Surrogate-model predictions

baddeleyite-type HfO2, complex formed by a Mn interstitial defect and a Zr-on-Hf substitution
functional: surrogate HSE06
binding energy (positive if they attract) (Zr_Hf(0) + Mn_i(0) → Zr_Hf–Mn_i(0)): 0.08 eV